CuFe2GeSe4 (space group I-42m) was studied in ML-DFT-r2SCAN, where its bare plasma frequency ω_pl equals 0.8 eV. TlIn3GaH2I7 (space group I-42d) was studied in ML-r2SCAN+rVV10, where its estimated band gap E_g equals 2.2 eV. Rb2NaRhH6 (space group P-3m1) was studied in ML-DFT-r2SCAN (remark: without LO-TO splitting), where its maximum zone-center phonon frequency (no LO-TO splitting) equals 1839 cm⁻¹. Sr4CuAgN2 (space group Amm2) was studied in ML-DFT-r2SCAN, where its formation energy equals -0.5 eV atom⁻¹. amorphous In0.83Mg0.11W0.06O1.54 was studied in ML-r2SCAN+rVV10 (remark: a learned potential made the glass), where its volumetric mass density equals 6.7 g/cm³. P4/mmm MnPt(110) on P63mc ZnO(11-20) was studied in ML-r2SCAN+rVV10 (remark: this method failed a lab check), where its ideal work of separation equals 1.8 J/m^2. Within ML-HSE06 with spin–orbit coupling, the In0.375Ga0.625As/In0.25Al0.75As heterojunction on a (001) InP substrate (remark: this method failed a lab check) is found to have a valence band discontinuity ΔE_v (positive if higher in In0.375Ga0.625As) of 0.4 eV. Within ML-r2SCAN+rVV10, double-layer ZrTeS4 (remark: this method failed a lab check) is found to have a W_sep of 0.25 J/m^2. Ca16MnV15O48 (space group P-1) was studied in ML-r2SCAN+U, where its effective mass of electrons equals 1.7 mₑ. Sr3Sc2As4 (space group C2/c) was studied in ML-r2SCAN and r2SCAN+rVV10, where its electronic contribution to the dielectric constant equals 7.7. Fm-3m Cs2SnCl6 (110)/Fd-3m MgAl2O4 (111) was studied in ML-r2SCAN+rVV10 with HSE06 band edges, where its valence band discontinuity ΔE_v (positive if higher in Cs2SnCl6) equals -1.7 eV. Within ML-DFT-PBEsol, the (0001) Sc6O surface (space group P-31m) is found to have a vacuum work function of 3.8 eV. amorphous Te0.36Se0.35Ge0.15Ga0.14 was studied in ML-r2SCAN+D3 (remark: a learned potential made the glass), where its form. energy equals -0.2 eV atom⁻¹. amorphous Zr0.56Ti0.31Nb0.13O2.06 was studied in ML-r2SCAN with HSE06's shift (remark: a learned potential made the glass; this method failed a lab check), where its estimated Tauc gap equals 4.3 eV. Within ML-DFT-HSE06, La2Ir3P (space group R-3m) is found to have an estimated band gap E_g of 0.0 eV. Within an ML model of a dielectric-dependent hybrid with spin–orbit coupling, the KTaO3/YLuO3 heterojunction on a (001) LaScO3 substrate (remark: this method failed a lab check) is found to have a conduction band discontinuity ΔE_c (positive if higher in YLuO3) of 3.0 eV.